# ML estimates for real and hypothetical materials (not simulated directly)

[ML-r²SCAN+rVV10] monoclinic P2H8PaF7 (001) (P21/c), from the bulk band edges: ionization potential = 7.80 eV
[ML-r²SCAN+rVV10 with HSE06 band edges] RuAl(110)/orthorhombic perovskite-structured CaTiO3(001): Schottky barrier to the conduction band = 0.22 eV
[ML-r²SCAN and r²SCAN+rVV10] monoclinic W2P4TeSe3 (Pm): optical dielectric constant = 11.4
[ML-r²SCAN+U] rhombohedral PtMn2Ba3O9 (R-3m): shear modulus = 57 GPa
[ML-r²SCAN+rVV10] glassy As8Te43S49 (remark: a learned potential made the glass): mass per unit volume = 4.19 g/cm^3
[ML-DFT (r2SCAN)] tetragonal Pt4HfCa3 (P4/mmm): shear modulus = 36.5 GPa
[ML-DFT (r2SCAN)] niobium metal (Nb), isolated Ga solute atom: solution enthalpy referenced to the pure solute element = -0.79 eV
[ML-RPBE] tetragonal NiBaAs (112) (I41md): Ead of H using RPBE = -0.43 eV
[ML-DFT (r2SCAN)] weberite-type NbGd3O7 (C2221), Gd–Nb antisite pair, charge: 0: swap energy ΔE_swap for two nearby atoms = 1.56 eV
[ML-HSE06 + SOC] AlP0.0625Sb0.9375/Al0.125Ga0.875As0.375Sb0.625 on GaSb(001) (remark: this method failed a lab check): conduction band discontinuity ΔEc (positive if higher in Al0.125Ga0.875As0.375Sb0.625) = -0.68 eV
[ML-r²SCAN+U] orthorhombic NiZn5Bi2O9 (Aem2): compression modulus = 99 GPa
[ML-r²SCAN+rVV10 with HSE06 band edges] Ti(0001)/β-NaFeO2-structured LiGaO2(100): Schottky barrier to the conduction band = 0.74 eV